Estimated by a model fitted to DFT

| Formula | Space group | System | Functional | Remark | Result |
|---|---|---|---|---|---|
| hexagonal La2O3 | - | C on the O site neighboring a Cu interstitial defect | ML-estimated DFT-HSE06 | shallow levels aren't counted | trap level E_t − E_v (0/1-) 3.32 eV |
| cubic diamond (C) | - | Cl substitutional neighboring a S substitutional | ML-DFT-HSE06 | shallow levels aren't counted | trap level E_t − E_v (3+/2+) 0.94 eV |
| tungstenite (WS2) | P63/mmc, No. 194 | Fe on the W site neighboring Mg on the W site | ML-DFT-HSE06 | shallow levels aren't counted | trap level E_t − E_v (2-/3-) 1.01 eV |
| rutile SnO2 | - | Zr on the Sn site neighboring a Ni interstitial defect | surrogate DFT-HSE06 | shallow levels aren't counted | trap level E_t − E_v (1+/0) 2.56 eV |